Estimates, from a fitted model

Each compound, then its ML-estimated atomic volume Ω [Å³]
DySi2Ag3Pd2Au9 17.00
Pr3RuI3 34.6
H6AgCd4O4 11.98
Zn<sub>2</sub>SrB<sub>2</sub>O<sub>6</sub> 12.03
Ba<sub>2</sub>VS<sub>2</sub>BrO<sub>8</sub> 16.17
SrZn4Te4Se 27.9
Ge<sub>5</sub>H<sub>5</sub>O<sub>4</sub>Sr<sub>3</sub> 16.37
Sc<sub>2</sub>BaS<sub>4</sub> 22.8
AlSb<sub>3</sub>NO<sub>2</sub>Cl<sub>5</sub> 24.0
Ni<sub>17</sub>Sr<sub>12</sub>O<sub>29</sub> 12.67
B0.03MoTa1.97 17.02
Ba<sub>9</sub>Ge<sub>2</sub>Hf<sub>3</sub>Se<sub>19</sub> 29.6
NaGeS2 22.8
Co<sub>3</sub>Ga<sub>2</sub>S<sub>6</sub>O<sub>18</sub> 12.67
CuC<sub>6</sub>H<sub>10</sub>Se<sub>8</sub>Br<sub>2</sub>F<sub>2</sub> 16.13
Mo<sub>0.8</sub>W<sub>0.2</sub>Sb<sub>2</sub>O<sub>6</sub> 14.17
V<sub>4</sub>InSe<sub>8</sub> 20.5
SeH3CCl3 17.78
Ba<sub>5</sub>Au<sub>3</sub>O<sub>9</sub>I 20.8
Ti<sub>3</sub>TaH<sub>5</sub>Cl<sub>5</sub>O 15.43
InK<sub>3</sub>Cs<sub>6</sub>Sb<sub>4</sub> 43.7
InAg<sub>3</sub>KF<sub>7</sub> 15.40
ZnCl<sub>2</sub>O<sub>8</sub> 13.20
ReCu<sub>2</sub>NaO<sub>6</sub> 12.78